Estimated by a model fitted to DFT

## film of bcc W(100) on Mo2GaC(10-10)
estimated r²SCAN+rVV10 results
work of separation: 4.2 J/m2

## film of NdCd(110) on ZrB2(10-11)
estimated r²SCAN+rVV10 results
work of separation: 2.5 J/m2

## film of Pd2Si(10-10) on tetragonal MoO2(100)
estimated r²SCAN+rVV10 results
work of separation: 1.3 J/m2

## film of tetragonal YSi2(101) on AlInN2(100) [wurtzite (11-20)]
estimated r²SCAN+rVV10 results
remark: this method failed a lab check: work of separation
work of separation: 2.4 J/m2

## film of IrGe4(0001) on PtSn2(111)
estimated r²SCAN+rVV10 results
work of separation: 1.6 J/m2

## R-3m Ba3V2O8(0001) on P4/nmm LaOCl(001)
estimated r²SCAN+rVV10 results
work of separation: 0.3 J/m2

## film of Al(110) on ZrRu(110)
estimated r²SCAN+rVV10 results
work of separation: 3.2 J/m2

## film of 4H SiC(0001)A on LiO(0001)
estimated r²SCAN+rVV10 results
work of separation: 4.5 J/m2

## film of AlInN2(100) [wurtzite (11-20)] on rhombohedral InSe(0001)
estimated r²SCAN+rVV10 results
work of separation: 0.4 J/m2

## film of TaNi3(001) on Cu(100)
estimated r²SCAN+rVV10 results
work of separation: 3.9 J/m2

## film of Al4C3(0001) on monoclinic Al2O3(100)
estimated r²SCAN+rVV10 results
work of separation: 0.8 J/m2

## P-3m1 ZrTe2(0001) on I4/mcm CoSn2(100)
estimated r²SCAN+rVV10 results
work of separation: 0.5 J/m2

## film of Pt(111) on Rb2Se(110)
estimated r²SCAN+rVV10 results
remark: this method failed a lab check: work of separation
work of separation: 1.2 J/m2

## Fm-3m Ni(110) on P63/mmc Cr2AlC(0001)
estimated r²SCAN+rVV10 results
work of separation: 5.3 J/m2

## film of TiGa3(001) on Ta(100)
estimated r²SCAN+rVV10 results
work of separation: 3.7 J/m2

## Pnma PtSi(100) on Cmcm ScSi(010)
estimated r²SCAN+rVV10 results
work of separation: 2.9 J/m2

## film of Ta(100) on BaSnO3(100)
estimated r²SCAN+rVV10 results
remark: this method failed a lab check: work of separation
work of separation: 3.3 J/m2

## film of Pt(100) on Pt3Ge2(001)
estimated r²SCAN+rVV10 results
work of separation: 3.3 J/m2

## Fd-3m LiGa(111) on R-3 MgTiO3(0001)
estimated r²SCAN+rVV10 results
remark: this method failed a lab check: work of separation
work of separation: 1.4 J/m2

## film of Y4C5(010) on K2Se3(110)
estimated r²SCAN+rVV10 results
remark: this method failed a lab check: work of separation
work of separation: 2 J/m2

## film of FeAs2(101) on KNbO3(100)
estimated r²SCAN+rVV10 results
work of separation: 0.4 J/m2

## R-3m PtCoO2(01-12) on Cmc21 Ag2GeS3(010)
estimated r²SCAN+rVV10 results
remark: this method failed a lab check: work of separation
work of separation: 1.4 J/m2

## film of CrB4(100) on TaIr3(100)
estimated r²SCAN+rVV10 results
work of separation: 5.9 J/m2

## Pm-3m ZrIr3(110) on R-3c LaCuO3(10-14)
estimated r²SCAN+rVV10 results
work of separation: 3.9 J/m2

## film of HoTl(110) on Ho(10-10)
estimated r²SCAN+rVV10 results
work of separation: 2.1 J/m2

## film of Pt2Si(101) on Fe(100)
estimated r²SCAN+rVV10 results
work of separation: 3.3 J/m2

## film of YGe(001) on CoSn(10-10)
estimated r²SCAN+rVV10 results
work of separation: 2.4 J/m2

## film of NbTe4(100) on ScPdSb(110)
estimated r²SCAN+rVV10 results
remark: this method failed a lab check: work of separation
work of separation: 1.2 J/m2

## film of TaN(11-20) (P-62m) on Bi(01-12)
estimated r²SCAN+rVV10 results
work of separation: 0.7 J/m2

## film of Y2BiO2(101) on FePt(101)
estimated r²SCAN+rVV10 results
work of separation: 1.5 J/m2

## film of ZrTe(10-11) on HfH2(112)
estimated r²SCAN+rVV10 results
work of separation: 2.4 J/m2

## film of rhombohedral Ga2O3(01-12) on HfS3(001)
estimated r²SCAN+rVV10 results
work of separation: 0.4 J/m2